ML-r2SCAN with HSE06 band edges predicts that InP(001) with a Pt₃Sn overlayer (remark: this method failed a lab check) has an n-type SBH of 0.41 eV. ML-r2SCAN with HSE06 band edges gives ZnO(101̄0) with an Er₅Ga₃ overlayer (remark: this method failed a lab check; 4f levels left out) an n-type SBH of -0.34 eV. ML-r2SCAN with HSE06 band edges gives GaN(101̄0) with a Pt₂Si overlayer (remark: this method failed a lab check) an n-type SBH of 0.77 eV. ML-r2SCAN with HSE06 band edges gives GaN(101̄0) with a TaSi₂ overlayer (remark: this method failed a lab check) an n-type SBH of 0.63 eV. ML-r2SCAN with HSE06 band edges gives InAlAs₂(001) with a HfN overlayer (remark: this method failed a lab check) an n-type SBH of 0.64 eV. ML-r2SCAN with HSE06 band edges gives GaN(0001̄) with an YRh₅ overlayer (remark: this method failed a lab check) an n-type SBH of 0.67 eV. ML-r2SCAN with HSE06 band edges gives diamond(111) with an ErAs overlayer (remark: this method failed a lab check; 4f levels left out) an n-type SBH of 3.99 eV. ML-r2SCAN with HSE06 band edges predicts that ZnO(0001) with a RhSn overlayer (remark: this method failed a lab check) has an n-type SBH of -0.22 eV.